# Approximate values from a learned model for possibly hypothetical materials (not calculations)

ML-HSE gives Li on Be's site in Hg2BeTe3 in Cmc21 (remark: further charges may be stable) a (0/−) CTL above the VBM of 0.01 eV. ML-HSE predicts that P on Se's site in Ge3TeSe2 in P3m1 (remark: further charges may be stable) has a (0/−) CTL above the VBM of 0.00 eV.